Q: What does ML-r²SCAN+rVV10 give for Ac3Ba3TeSe3S2 (space group P2_1/c)?
A: The atomization energy per atom is 5.21 eV per atom.

Task: estimate the ML-r2SCAN result for GeSe (space group Fddd).
Answer: atomization energy per atom 3.42 eV per atom

Task: estimate the ML-r²SCAN+rVV10 result for Ca2GaBiAs (space group P21/m).
Answer: atomization energy per atom 3.47 eV per atom

Task: estimate the ML-r²SCAN+rVV10 result for Mg3CdIn6Ge2As8 (space group C2/m).
Answer: atomization energy per atom 3.08 eV per atom

Task: estimate the ML-r²SCAN+rVV10 result for Pd13Cu3S7 (space group P-31m).
Answer: atomization energy per atom 4.23 eV per atom

Q: What does ML-r2SCAN give for Cr2NaScO8 (space group I-4)?
A: The atomization energy per atom is 5.18 eV per atom.

Task: estimate the ML-r2SCAN result for ZnSrF5 (space group C2/c).
Answer: atomization energy per atom 3.95 eV per atom

Q: What does ML-r2SCAN give for LiCs2P3O9 (space group R3)?
A: The atomization energy per atom is 5.00 eV per atom.

Task: estimate the ML-r2SCAN result for Cu11PdY (space group C2/m).
Answer: atomization energy per atom 4.05 eV per atom

Q: What does ML-r2SCAN give for GaPt3Ca2Si4 (space group P-4m2)?
A: The atomization energy per atom is 5.15 eV per atom.

Q: What does ML-r²SCAN+rVV10 give for Hf2CY (space group R-3m)?
A: The atomization energy per atom is 6.85 eV per atom.

Q: What does ML-r2SCAN give for CuNb2Ir3 (space group P4/mmm)?
A: The atomization energy per atom is 6.79 eV per atom.

Task: estimate the ML-r²SCAN+rVV10 result for MgInNbBi (space group P4mm).
Answer: atomization energy per atom 3.51 eV per atom

Q: What does ML-r2SCAN give for Zr2Sb (space group C2/m)?
A: The atomization energy per atom is 5.34 eV per atom.

Q: What does ML-r²SCAN+rVV10 give for Th3Y2N6 (space group C2/m)?
A: The atomization energy per atom is 6.94 eV per atom.

Task: estimate the ML-r2SCAN result for Cu6Sn3Te8O4 (space group C2/m).
Answer: atomization energy per atom 3.44 eV per atom

Task: estimate the ML-r2SCAN result for La2CaAu (space group Pmm2).
Answer: atomization energy per atom 3.74 eV per atom

Task: estimate the ML-r2SCAN result for Hg2Sc3Th3C4 (space group Cmcm).
Answer: atomization energy per atom 5.68 eV per atom

Task: estimate the ML-r²SCAN+rVV10 result for Tc3Si2As (space group P2_12_12_1).
Answer: atomization energy per atom 5.81 eV per atom

Task: estimate the ML-r2SCAN result for Sb8Te4Se3S (space group R-3m).
Answer: atomization energy per atom 2.67 eV per atom

Task: estimate the ML-r2SCAN result for MoNa3N3 (space group C2/m).
Answer: atomization energy per atom 3.85 eV per atom

Task: estimate the ML-r2SCAN result for La2NHTe (space group I-4m2).
Answer: atomization energy per atom 4.94 eV per atom

Q: What does ML-r2SCAN give for Nb6W5Pt (space group Immm)?
A: The atomization energy per atom is 7.20 eV per atom.

Q: What does ML-r2SCAN give for NbRuPt2 (space group P4/mmm)?
A: The atomization energy per atom is 6.63 eV per atom.

Task: estimate the ML-r²SCAN+rVV10 result for Sr2RaTe3 (space group P-3m1).
Answer: atomization energy per atom 4.21 eV per atom

Q: What does ML-r2SCAN give for U4Au9In13 (space group P-6m2)?
A: The atomization energy per atom is 3.53 eV per atom.

Q: What does ML-r²SCAN+rVV10 give for Ca8Te2P3N (space group Fd-3m)?
A: The atomization energy per atom is 4.12 eV per atom.

Q: What does ML-r2SCAN give for Cu2UO6 (space group C2)?
A: The atomization energy per atom is 5.09 eV per atom.

Q: What does ML-r2SCAN give for Hf3NiAs8Pt5 (space group C2/m)?
A: The atomization energy per atom is 5.12 eV per atom.

Task: estimate the ML-r2SCAN result for AlInSr (space group P-62m).
Answer: atomization energy per atom 3.01 eV per atom

Q: What does ML-r²SCAN+rVV10 give for AgLaBaS3 (space group P2_1/m)?
A: The atomization energy per atom is 5.08 eV per atom.

Q: What does ML-r2SCAN give for Al3Au4Ag (space group P4/mmm)?
A: The atomization energy per atom is 3.67 eV per atom.